Surrogate-model predictions

Formula & Symmetry & Case & Method & Remark & Double donor level (+2/+1) above E$_v$ [eV] \\
\hline
alpha-quartz SiO$_2$ & No. 154 & pair made of a barium substitutional on silicon and an iron substitutional on silicon & ML-predicted DFT-HSE06 & shallow levels aren't counted & 0.52 \\